- cadmium magnesium antimonide CdMg$_2$Sb$_2$ in #164: ML-r2SCAN+rVV10 plasma frequency 1.70 eV
- HgMgS (Hg fraction 0.1875)/GeSn (Sn fraction 0.09375) heterojunction, coherently strained to (001)-oriented GaAs: ML-HSE06 with spin–orbit coupling (remark: this method failed a lab check) hole barrier from the first layer into the second -2.41 eV
- Si$_2$As$_2$S in #4: ML-DFT-r2SCAN estimated band gap 1.56 eV
- HfAl5NiAgPd6 in I-42m: ML-DFT-r2SCAN shear modulus 45.1 GPa
- Pm-3n V3Sb(111) on I-42d CuGaSe2(101): ML-r2SCAN+rVV10 (remark: this method failed a lab check) work of separation 2.71 J/m²
- Ag(111)–PbWO$_4$(001) interface: ML-r2SCAN+rVV10 with HSE06 band edges electron barrier 1.20 eV
- Li$_2$Ba$_2$SbAs in #187: ML-r2SCAN+rVV10 hole mass 0.43 m_e
- a-W$_{0.4}$Zr$_{0.11}$B$_{0.49}$: ML-DFT-r2SCAN (remark: a learned potential made the glass; the modulus is about 15% above a fully relaxed glass's) Young's modulus 280 GPa
- zirconium copper nitride Zr$_5$Cu$_3$N in #193, (10$\bar{1}$1) surface: ML-DFT-r2SCAN surface energy 1.92 J/m²
- NiNbTcO7 in R-3: ML-r2SCAN+U+rVV10 shear modulus 34.3 GPa
- Mg$_3$Ti$_{12}$V$_4$Ga$_2$O$_{36}$ in #2: ML-DFT-HSE06 estimated band gap 2.47 eV
- Na2ZnSnSe4 in Pmn21, Sn vacancy: ML-r2SCAN with HSE06 band edges (remark: further charges may be stable) transition level above valence band (+1/0) 0.99 eV
- In$_{0.75}$Al$_{0.25}$As$_{0.1875}$P$_{0.8125}$/InGaAs (In fraction 0.375) heterojunction, coherently strained to (001)-oriented GaP$_{0.875}$Sb$_{0.125}$: ML-HSE06 with spin–orbit coupling (remark: this method failed a lab check) hole barrier from the first layer into the second -0.53 eV
- barium strontium cobalt antimonide Ba$_2$Sr$_6$Co$_4$Sb$_{13}$ in #12: ML-DFT-r2SCAN energy of formation -0.74 eV per atom
- C$_8$H$_9$F$_8$N$_4$NiP in #15: ML-r2SCAN+rVV10 estimated band gap 2.36 eV
- amorphous Zn44Hf35W21 oxide: ML-r2SCAN+rVV10 (remark: a learned potential made the glass) formation energy -2.58 eV/atom